# Properties predicted by machine learning for possibly hypothetical materials (not calculations)

Ag2PdRu6Si4 [R-3m]
functional: ML-DFT-r2SCAN
dip reflectance: 45.1 %

La6P2CSe3 [P-4m2]
functional: ML-r2SCAN+rVV10
dip reflectance: 18.8 %

Ho5PdBi2 [Pnma]
functional: ML-r2SCAN+rVV10
dip reflectance: 36.4 %

Ca12Zn6In [Im-3]
functional: ML-DFT-r2SCAN
dip reflectance: 57.3 %

Mg3V2Bi6H8Pt [I4/mmm]
functional: ML-DFT-r2SCAN
dip reflectance: 43.0 %

Sr2MnReO6 [P21/c]
functional: ML-r2SCAN+U
dip reflectance: 11.9 %

LaHfNbIr2 [I-4m2]
functional: ML-DFT-r2SCAN
dip reflectance: 41.7 %

PaNiAg4 [P4/nmm]
functional: ML-DFT-r2SCAN
dip reflectance: 51.7 %